Surrogate-model predictions

crystal, space group, case, method, remark, result
cubic Sc2O3, Ia-3, Ca_Sc-Li_Sc pair, ML-predicted HSE06, shallow levels aren't counted, ε(-1/-3) measured down from the conduction band edge 3.99 eV
rutile SnO2, -, Mg_Sn-Mg_Sn complex, estimated HSE06, -, binding energy (positive if they attract) (between neutral defects) 1.73 eV
Cu2O, Pn-3m, single N atom replacing O directly beside the Sr_Cu substitutional defect, ML-estimated HSE06, -, pair binding energy for a Fermi level at the valence band's top 0.25 eV
alpha-SnO, P4/nmm, 1NN complex of a single Mn atom replacing Sn with the Br-on-O substitution, ML-predicted HSE06, shallow levels aren't counted, depth of the +1/0 level below the CBM 0.37 eV
LiTaO3, R3c, "interstitial Au diffusion, rhombohedral, charge +3", surrogate r2SCAN, -, migration barrier 2.14 eV
AlAs, F-43m, "Sn(i)^0, zinc-blende", surrogate r2SCAN, -, migration energy 1.15 eV
wurtzite ZnO, -, one Cr atom in an interstitial position immediately neighbouring a single Mn interstitial, estimated HSE06, -, binding energy for all-neutral constituents 0.81 eV
InGaZnO4, P2/m, "Sr_Zn-Ti_In pair, an ordered alloy", surrogate HSE06, -, energy released by the reaction Sr_Zn(0) + Ti_In(+1) → Sr_Zn–Ti_In(+1) 0.18 eV